compound & space group & case & theory & remark & result \\
\hline
Zn2Ta3O5N3 & Cmc21 & - & ML-DFT (r2SCAN) & - & estimated E_g 2.51 eV \\
Ag–Ga–Si–Te glass (19 at.% Ag, 4 at.% Ga, 26 at.% Si and 51 at.% Te) & - & - & ML-r2SCAN+rVV10 & a learned potential made the glass & formation energy relative to the pure elements 0.03 eV/atom \\
Ag2TiTe3(40-1) slab & C2/m, monoclinic & from the bulk band edges & ML-hybrid DFT (HSE06) & - & valence band maximum below the vacuum level 5.17 eV \\
LaScI3Br3 & R3 & (0001) surface & ML-DFT (r2SCAN) & - & E_surf 0.03 J/m² \\